Estimates, from a fitted model

For each compound: ML-estimated high-frequency dielectric constant; ML-estimated relative permittivity; ML-estimated thermal conductivity [W m⁻¹ K⁻¹]; ML-estimated volume per atom [Å³]; ML-estimated Debye characteristic temperature [K]
Zr₂AlCl₁₁ = 3.2 5.4 1.0 28 187
PbOSe (R-3m) = 10 50.0 1.1 21 170
Rb<sub>2</sub>S<sub>2</sub>Sn = 4.3 9.1 0.79 33 167
Si<sub>0.99</sub>Ge<sub>0.01</sub> = 12 11.6 64 20 621
chromium platinum sulfide Cr<sub>2</sub>PtS<sub>5</sub> = 12 15.2 5.0 17.1 317
Sn<sub>2</sub>Sb<sub>2</sub>Te<sub>4</sub>S = 33 125 0.46 30 174
thallium gold selenide TlAuSe<sub>2</sub> = 12 20.3 0.75 26 132
InP2 = 13 19.2 4.2 21 295
aluminum vanadium gallium oxide Al<sub>8</sub>V<sub>3</sub>Ga<sub>7</sub>O<sub>30</sub> = 3.3 10.4 3.8 11.0 626
CeSbO<sub>4</sub> = 3.8 14.4 4.2 13.9 409
terbium yttrium oxide TbYO<sub>3</sub> = 3.9 18.0 3.1 14.4 446
SbF5 = 2.0 4.89 2.6 15.1 234
indium trihydride = 4.7 11.2 4.8 14.1 230
lead(IV) sulfide = 11 63 1.5 24 206
Al2FeAs6S13 = 7.0 13.4 1.3 23 230
LiPrTiWO7 = 4.6 28.4 1.6 12.1 413
Ti<sub>3</sub>(EuO<sub>3</sub>)<sub>4</sub> = 5.2 33.6 3.5 11.9 486
LaCaPO = 6.6 22.5 2.6 22 341
Pr4SrGa4O13 = 4.3 23.3 3.2 12.1 500
copper tungsten selenide CuWSe<sub>4</sub> = 11 13.0 2.8 22 192
SrAg<sub>2</sub>GeTe<sub>4</sub> = 10 15.7 0.52 30 150
SnNCl = 4.6 11.0 8 19.1 260
BHIN = 3.6 4.75 3.2 19.1 183
CdF<sub>1.9</sub>I<sub>0.1</sub> = 2.6 8.8 2.3 14.0 292